Surrogate-model predictions

Formula, Theory, Work of separation [J/m²]
P63/mmc Hf2S(10-10) on Pm-3m ScPt3(111), surrogate r2SCAN+rVV10, 3.12